Neural-network predictions (not first-principles results)

ML-r2SCAN meta-GGA run on RhV₂Nb (Ama2) finished: phonon free energy F_ph(1000 K) = -334 meV atom⁻¹